Machine-learning estimates for materials that may not exist.

We ran ML-r2SCAN on AgAsTeO6 (space group P312, No. 149) and found that its mean electron mass is 0.34 electron masses.
We ran ML-DD-RSH-CAM on a Sn interstitial in orthorhombic dicalcium stannide (remark: further charges may be stable) and found that its transition level above valence band (0/-1) is 0.22 eV.
When C9H20O4S2 (space group P-1, No. 2) is calculated with ML-HSE06, the estimated band gap is 6.43 eV.
We ran ML-r²SCAN+rVV10 on a neutral In vacancy in GaInSb2 (space group R3m) (In-rich) and found that its defect formation energy is 2.15 eV.
When amorphous Sb20Ga18Si25Se37 is calculated with ML-HSE06 (remark: a learned potential made the glass), the estimated gap without tail states is 1.79 eV.
We ran ML-r²SCAN with HSE06 band edges on Ge-site Al in Ag2MgGeS4 (space group I-4, No. 82) (remark: further charges may be stable) and found that its transition level above valence band (0/-1) is 0.33 eV.
When a (10-14)-oriented surface of La2RhTe (space group R-3m, No. 166) is calculated with ML-r²SCAN+rVV10, the surface energy is 0.73 J/m².
We ran ML-r²SCAN+rVV10 with HSE06 band edges on MgSiN2(010) with a SrCN2(01-12) overlayer and found that its valence offset (film less substrate) is -0.06 eV.
We ran ML-r²SCAN+rVV10 on a (210)-oriented surface of tin dichloride (SnCl2) (space group Pnma, No. 62) and found that its surface energy is 0.20 J/m².
When the La_Ti + Ti_La antisite pair in Tl5LaTi4Se15 (space group Cm, No. 8) (charge: 0) is calculated with ML-r2SCAN, the energy to exchange two nearby atoms is 1.54 eV.
When a-Y2O3-HfO2 (29.1 mol% HfO2, balance Y2O3) is calculated with ML-r²SCAN+rVV10 (remark: a learned potential made the glass), the density is 5.89 g/cm³.
We ran ML-r2SCAN on the Ta_Zn + Zn_Ta antisite pair in ZnTa2(P2O7)3 (space group P21/c, No. 14) (charge: 0) and found that its energy to exchange two nearby atoms is 1.51 eV.